Machine-learning estimates (not simulated directly)

Within ML-r²SCAN+rVV10, SrAgSI (R3̄m, #166) is found to have an electron effective mass of 0.34 m_e.
Within ML-r2SCAN, CuIrRh₂Y₄(102) (P4/mmm, #123) is found to have an adsorption energy of OH by r2SCAN of -2.16 eV.
amorphous La₀.₅₈Si₀.₂₆Hf₀.₀₈Mg₀.₀₈O₁.₆₃ was studied in ML-r²SCAN+rVV10 (remark: a learned potential made the glass), where its formation energy equals -3.55 eV/atom.
Within ML-HSE06, amorphous Si90Ta7Sr3 oxide (remark: a learned potential made the glass) is found to have an estimated gap with tail states of 5.53 eV.